Estimates for ideal, clean interfaces

Fm-3m Ir(110) on Fm-3m LiBr(110) was studied in ML-r2SCAN+rVV10 (remark: this method failed a lab check: work of separation), where its ideal work of separation equals 1.08 J/m^2.